Machine-learning estimates, not calculations

1. silicon, interstitial Cu atom next to a single Se atom replacing Si: ML-predicted HSE06 complex binding energy with E_F at mid-gap 0.31 eV
2. hafnon, HfSiO4, S on the O sublattice with a single O vacancy as its nearest neighbour: ML-HSE06 (remark: shallow levels aren't counted) ε(0/-2) − E_V 6.13 eV